README: all listed values are machine-learned estimates of what the stated method would give and should not be cited as calculations or measurements. Some random noise has been added.

The estimated HSE06 result for the binding energy (> 0 is attractive) for neutral pair from neutral constituents of interstitial Cu paired with interstitial Sc (Cuᵢ–Scᵢ) in zinc blende Si₀.₅Ge₀.₅ (ordered arrangement of the alloy atoms) is 0.9 eV.
Question: For C on Si's site next to Mg on Si's site in zinc-blende SiGe (F-43m, an ordered alloy), what is the binding energy (> 0 is attractive) for neutral defects in estimated HSE06? Answer: about 0.4 eV.
Within the estimated HSE06 approximation, the interstitial-to-cluster binding energy for a vacant site bordered by two Sn in substitutional positions in diamond cubic elemental silicon after capturing the vanadium interstitial (remark: all defects neutral) takes the value 2.1 eV.
Question: For a molybdenum–platinum defect pair (Mo_Si–Ptᵢ) in Si, what is the binding energy (neutral pair from neutral constituents, energy released on pairing) in estimated HSE06? Answer: about 1.61 eV.
